Estimated by a model fitted to DFT

Ni3B(011) on top of LaN(100); estimated r²SCAN+rVV10 (remark: this method failed a lab check: work of separation); work of interfacial separation: 2.45 J m-2
Ti5Si3(10-10) on top of InGaAs2(100) [zincblende (110)]; estimated r²SCAN+rVV10 (remark: this method failed a lab check: work of separation); work of interfacial separation: 2.49 J m-2
P-3m1 SrMg2As2(0001) on Fm-3m SrSe(100); estimated r²SCAN+rVV10; work of interfacial separation: 0.57 J m-2
CuAl(10-1) on top of MnPS3(001); estimated r²SCAN+rVV10 (remark: this method failed a lab check: work of separation); work of interfacial separation: 0.58 J m-2
NiAl(110) on top of InGaP2(100) [zincblende (110)]; estimated r²SCAN+rVV10 (remark: this method failed a lab check: work of separation); work of interfacial separation: 1.63 J m-2
NbSe2(0001) on top of NaBr(100); estimated r²SCAN+rVV10 (remark: this method failed a lab check: work of separation); work of interfacial separation: 0.25 J m-2
Sm(0001) on top of CaIr2P2(10-10); estimated r²SCAN+rVV10 (remark: this method failed a lab check: work of separation); work of interfacial separation: 2.78 J m-2
Bi2Se3(0001) on top of BaSiF6(11-20); estimated r²SCAN+rVV10; work of interfacial separation: 0.18 J m-2